Estimated by a model fitted to DFT

C15 LuIr2(111) on rhombohedral Ti5Al2C3(0001) | ML-r²SCAN+rVV10 | W_sep 5.64 J m-2